Values estimated by a neural network for materials that may not exist (not first-principles results).

ML-DFT (r2SCAN) run on Zr3Ni5Ag4MoAu (C2) finished: G = 56 GPa
ML-DFT (r2SCAN) run on TaCo8 (I4/mmm) finished: G = 91 GPa
ML-DFT (r2SCAN) run on Rb3LuNb2O8 (P-3m1) finished: G = 24.6 GPa
ML-DFT (r2SCAN) run on Fe2BMo2As2 (I4/mmm) finished: G = 59 GPa